Estimated by a model fitted to DFT

Calculations on the indium–zirconium complex (In$_{\mathrm{Si}}$–Zr$_{\mathrm{Si}}$) in beta-trisilicon tetranitride (No. 176) with ML-predicted HSE06 hybrid DFT yield a binding energy (positive if they attract) (between neutral defects) of 0.08 eV.

With ML-HSE06 hybrid DFT, we obtain for a sodium interstitial defect neighboring a vanadium interstitial defect in hexagonal gallium mononitride a binding energy (positive if they attract) (Na_i(+1) + vanadium_i(+2) → Na_i–vanadium_i(+3)) of -0.66 eV.

Calculations on the aluminum–zinc complex (Al$_{\mathrm{Ga}}$–Zn$_{\mathrm{Ga}}$) in zinc-blende gallium monoarsenide (No. 216) with ML-HSE06 hybrid DFT yield a binding energy (positive if they attract) (Al_Ga(0) + Zn_Ga(-1) → Al_Ga–Zn_Ga(-1)) of 0 eV.

Calculations on the selenium–lithium complex (Se$_{\mathrm{P}}$–Li$_{\mathrm{i}}$) in zinc-blende indium monophosphide (No. 216) with ML-HSE06 hybrid DFT yield a binding energy (positive if they attract) (Se_P(+1) + Li_i(+1) → Se_P–Li_i(+2)) of -0.4 eV.

With estimated HSE06 hybrid DFT, we obtain for Y on Hf's site next to interstitial Li in HfZrO4 (Pc) (an ordered alloy) a binding energy (positive if they attract) (Y_Hf(-1) + Li_i(-1) → Y_Hf–Li_i(-2)) of 0.08 eV.

Calculations on P on Hf's site next to interstitial vanadium (V, which isn't a vacancy) in monoclinic HfO2 (P21/c) with ML-estimated HSE06 hybrid DFT yield a binding energy (positive if they attract) (P_Hf(+1) + vanadium_i(+2) → P_Hf–vanadium_i(+3)) of 0.54 eV.

With estimated HSE06 hybrid DFT, we obtain for the niobium–chromium complex (Nb$_{\mathrm{Si}}$–Cr$_{\mathrm{i}}$) in sinoite (disilicon dinitride oxide) a binding energy (positive if they attract) (Nb_Si(-1) + Cr_i(-1) → Nb_Si–Cr_i(-2)) of 0.42 eV.

Calculations on the phosphorus–oxygen complex (P$_{\mathrm{C}}$–O$_{\mathrm{i}}$) in cubic C (carbon) (No. 227) with ML-predicted HSE06 hybrid DFT yield a binding energy (positive if they attract) (between neutral defects) of 0.85 eV.